{"formula": "ordered Ca₂CuW₀.₅Mo₀.₅O₆", "sg": "P4/m, tetragonal", "xc": "ML-r2SCAN", "predicted dE_g/d ln V [eV]": 2.51}